Machine-learning estimates for possibly hypothetical materials (not calculations)

When Al4Sb2Te7S2 (R3) (temperature: 300) is calculated with ML-r²SCAN+rVV10, the mean lattice thermal conductivity with one isotope of each element at 300 K by the Boltzmann equation in r2SCAN is 1.45 W/(m K).
When Rb2Sb4S7 (P2_1/c) is calculated with ML-r²SCAN+rVV10, the mean lattice thermal conductivity with one isotope of each element at 300 K by the Boltzmann equation in r2SCAN is 0.64 W/(m K).
When Sc2GeO5 (P2_1/c) (300 K) is calculated with ML-r2SCAN, the isotopically pure lattice thermal conductivity is 5.6 W/(m K).
When TiMg8Si3Se16 (P6_3mc) is calculated with ML-r²SCAN+rVV10, the mean lattice thermal conductivity with one isotope of each element at 300 K by the Boltzmann equation in r2SCAN is 1.69 W/(m K).
We ran ML-r²SCAN+D4 on AlAcS3 (Pnma) and found that its mean lattice thermal conductivity with one isotope of each element at 300 K by the Boltzmann equation in r2SCAN is 2.89 W/(m K).
We ran ML-r²SCAN+U on BaNi2P2O8 (R-3) (300 K) and found that its isotopically pure lattice thermal conductivity is 4.8 W/(m K).
When BiInNi2Zr2 (I-42d) (temperature: 300) is calculated with ML-r²SCAN+rVV10, the mean lattice thermal conductivity with one isotope of each element at 300 K by the Boltzmann equation in r2SCAN is 10.9 W/(m K).
When Cd2Ti3O8 (Pmm2) (at 300 K) is calculated with ML-r2SCAN, the isotopically pure lattice thermal conductivity is 3.17 W/(m K).
When SnLa3S6 (Cm) (temperature: 300) is calculated with ML-r²SCAN+rVV10, the mean lattice thermal conductivity with one isotope of each element at 300 K by the Boltzmann equation in r2SCAN is 1.37 W/(m K).
We ran ML-r2SCAN on In14Mg9GeS32 (P1) (temperature: 300) and found that its mean lattice thermal conductivity with one isotope of each element at 300 K by the Boltzmann equation in r2SCAN is 3.5 W/(m K).
We ran ML-r2SCAN on ZnK2GeO4 (Pca2_1) (temperature: 300) and found that its mean lattice thermal conductivity with one isotope of each element at 300 K by the Boltzmann equation in r2SCAN is 1.13 W/(m K).
We ran ML-r²SCAN+rVV10 on SnHfO4 (I4_1/a) (temperature: 300) and found that its mean lattice thermal conductivity with one isotope of each element at 300 K by the Boltzmann equation in r2SCAN is 4.9 W/(m K).
When PdTlRbO3 (C2/m) (300 K) is calculated with ML-r2SCAN, the isotopically pure lattice thermal conductivity is 2.74 W/(m K).
We ran ML-r2SCAN on Nb7AcO19 (P1) (temperature: 300) and found that its mean lattice thermal conductivity with one isotope of each element at 300 K by the Boltzmann equation in r2SCAN is 2.37 W/(m K).
When LiB2C5N (P3) (300 K) is calculated with ML-r2SCAN, the isotopically pure lattice thermal conductivity is 105 W/(m K).
We ran ML-r²SCAN+rVV10 on ordered Sb2Te0.5S2.5 (Pmc2_1) and found that its mean lattice thermal conductivity with one isotope of each element at 300 K by the Boltzmann equation in r2SCAN is 1.03 W/(m K).
When ZrSi2S6 (C2/c) (300 K) is calculated with ML-r²SCAN+rVV10, the isotopically pure lattice thermal conductivity is 3.4 W/(m K).
When CaSiP2 (I-42d) (temperature: 300) is calculated with ML-r2SCAN, the mean lattice thermal conductivity with one isotope of each element at 300 K by the Boltzmann equation in r2SCAN is 2.15 W/(m K).
When ZrLiYS4 (Imma) (300 K) is calculated with ML-r2SCAN, the isotopically pure lattice thermal conductivity is 4.0 W/(m K).
We ran ML-r²SCAN+rVV10 on LuTlP2S6 (P2_1) (300 K) and found that its isotopically pure lattice thermal conductivity is 0.80 W/(m K).
When V24AlBi7O72 (C2) (300 K) is calculated with ML-r2SCAN, the isotopically pure lattice thermal conductivity is 0.90 W/(m K).
We ran ML-r²SCAN+rVV10 on RbVCl6 (C2/m) and found that its mean lattice thermal conductivity with one isotope of each element at 300 K by the Boltzmann equation in r2SCAN is 0.71 W/(m K).
When Mg4Ba2Si4S7O7 (Cmcm) (300 K) is calculated with ML-r2SCAN, the isotopically pure lattice thermal conductivity is 1.50 W/(m K).
When LaYb6Sb3Ru2O23 (Amm2) (300 K) is calculated with ML-r2SCAN, the isotopically pure lattice thermal conductivity is 3.7 W/(m K).